Estimates, from a fitted model

Columns: ML-estimated elastic constant C44 [gigapascals]; ML-estimated bulk modulus [GPa]; ML-estimated Debye temperature θ_D [K]; ML-estimated polycrystalline Young's modulus [GPa]
KLiO13Se4Tl2 | 16.0, 30.0, 236, 39.2
Na3Tl2Br3Cl2 | 8.0, 18.4, 156, 22.7
Mo0.87Rh0.13 | 91, 274, 415, 303
ZrAl2Ru2 [I4/mmm] | 71, 162, 363, 191
TlBF6 | 12.4, 17.5, 189, 24.6
RuS1.425O0.475 [Pa-3] | 104, 201, 523, 312
BeFe2 | 101, 161, 565, 227
Ba2Tl2ClF9 | 17.0, 49.7, 227, 52
Ti3Pd2.4Cu1.6 | 58, 148, 319, 143
bismuth mononitride (BiN) | 40.4, 76, 239, 125
Ti0.75Zr0.25C0.91 | 170, 231, 837, 427
Hf0.9Tb0.1 | 49.1, 96, 224, 126
Rb7Te2Br15 | 6.2, 12.2, 123, 15.4
lead chloroiodide (PbICl) [P4/nmm] | 12.1, 24.9, 122, 26.4
gallium orthovanadate (GaVO4) | 50, 111, 514, 144
BaI0.95Cl0.05F [P4/nmm] | 19.2, 35.8, 189, 39.4
Sr2MgN2 [I4/mmm] | 31.2, 69, 351, 89
Ba0.95Sr0.05O | 35.0, 75, 286, 94
InPd2 [P63/mmc] | 39.4, 145, 236, 113
Fe2InGa | 52, 108, 309, 123
Ir3Sb7 | 74, 136, 300, 187
terbium sesquitelluride (Tb2Te3) | 29.1, 54, 203, 69
KNaMoO4 | 19.4, 35.5, 321, 46.9
Ti(WO4)2 | 28.7, 79, 336, 90
Zr0.75Hf0.25W2O8 | 28.9, 86, 325, 87
TaCoPd [Fm-3m] | 113, 224, 334, 245
YAl6 | 34.6, 77, 452, 100
Tl2B2Ru3Se7S | 19.5, 44.5, 189, 52
Mn3Al2(PbO4)3 | 53, 102, 367, 131
K3CsCr2O8 | 10.6, 27.2, 255, 32.1
Ti0.27Ni1.73 | 108, 195, 452, 227
germanium(II) oxide (GeO) | 42.5, 39.6, 380, 74